compound, space group, method, bulk modulus [GPa]
C2PN3Cl4, Cmcm, ML-r2SCAN+rVV10, 11